compound; space group; system; functional; result
Ir; #194; dilute Rh solute; ML-r2SCAN; solution energy relative to the elemental solute -0.05 eV
MnGe2Se4; #12; -; ML-r2SCAN+U; B_0 27.4 GPa